Rough figures, taken from calculations and perturbed at random.

The segregation energy (from the interior of GaAs) obtained with approximate HSE for F as an interstitial at the interface of GaAs on Ge(001) (1.55×10¹⁴ per cm²) is about -0.29 eV.
System: YIr on Ge(111) (remark: this method failed its lab check); functional: approximate r2SCAN with HSE06 band edges; hole barrier: -0.3 eV.
With the approximate PBE0 functional, the binding energy (positive if they attract) (Al_Si(-1) + v_O(+2) → Al_Si–v_O(+1)) for the Al(Si)-V(O) associate in low quartz (O2Si) works out to about 2.9 eV.
Entry for Cu migration by the vacancy mechanism in Au (Fm-3m, fcc, on Au's site, paired with a vacancy of Au): approximate r²SCAN solute-vacancy binding energy (positive if they attract) = about -0.04 eV.
Using approximate HSE, we find that the transition level below conduction band (0/-1) for the O(N)-V(Al) associate in wurtzite AlN (P63mc) is about 3.24 eV.
System: the F(i)-F(i) associate in GaInO4Zn (P2/m, chemically ordered alloy) (remark: F_i can rearrange into a lower defect); functional: approximate r²SCAN; binding energy (positive if they attract) (F_i(0) + F_i(0) → F_i–F_i(0)): about 1.86 eV.
The approximate HSE value of the transition level above valence band (0/-2) for Cl on O's site next to F on O's site in monoclinic ZrO2 (P21/c) is about 4.85 eV.
Approximate r²SCAN puts the vacancy formation energy for diffusion of the Ru(Ta)-V(Ta) complex in bcc Ta (Im-3m) at about 3.2 eV.
As for Fdd2 PdF4(100) on I4122 CdAs2(100), the conduction offset (film less substrate) with approximate r2SCAN+rVV10 with HSE06 band edges comes out at 0.0 eV.
Applied to a Σ5 (210) boundary in iridium containing a substitutional chlorine impurity at the expanded site, approximate LDA (Quantum ESPRESSO, on a learned potential's structure) gives the segregation energy per defect as about -2.32 eV.
[approximate HSE] The binding energy (positive if they attract) (v_O(+2) + v_Zr(-4) → v_O–v_Zr(-2)) for the V(O)-V(Zr) associate in baddeleyite (O2Zr) (remark: v_Zr can rearrange into a lower defect) is about 2.97 eV.
When Au on Si's site next to interstitial F in diamond cubic Si (Fd-3m) is treated with approximate r²SCAN, the transition level above valence band (+1/0) is 0.27 eV.
Modelling a vacancy of B next to a vacancy of N in h-BN (P63/mmc) with approximate PBE0, one finds that the transition level above valence band (0/-1) is 2.85 eV.
Applied to diffusion of interstitial bromine in hexagonal La2O3 (P-3m1, q=-1), approximate r²SCAN gives the upper bound on the migration barrier (in all three dimensions) as about 2.10 eV.
